Machine-learning estimates, not calculations

surrogate DFT-HSE06 predicts that B on Hf's site next to Ta on Hf's site in HfO2 (Pca21) has a complex binding energy for B_Hf^-2 + Ta_Hf^-3 → (B_Hf-Ta_Hf)^-5 (energy cost of separating the pair) of -0.06 eV.